1. NaCuNiF6 in P-31c, (10-12) surface: ML-r2SCAN+U E_surf 0.57 J m⁻²